Estimated by a model fitted to DFT

Q: What does ML-predicted HSE06 give for a pair made of a substitutional nitrogen impurity at the oxygen site and a substitutional tantalum impurity at the aluminum site in alpha-aluminum oxide (remark: shallow levels aren't counted)?
A: The (−2/−3) charge transition level above the VBM is 7.89 eV.

Task: estimate the ML-predicted HSE06 result for a pair made of a substitutional indium impurity at the hafnium site and chromium in an interstitial position in monoclinic hafnia (remark: shallow levels aren't counted).
Answer: (+3/+2) charge transition level above the VBM 1.36 eV

Task: estimate the surrogate HSE06 result for a pair made of a substitutional carbon impurity at the lanthanum site and a missing lanthanum atom in A-lanthana (remark: shallow levels aren't counted).
Answer: (0/−2) charge transition level above the VBM 1.49 eV

Task: estimate the ML-HSE06 result for a pair made of a substitutional barium impurity at the gallium site and a substitutional zirconium impurity at the gallium site in beta-gallium(III) oxide (remark: shallow levels aren't counted).
Answer: (+2/+1) charge transition level above the VBM 0.65 eV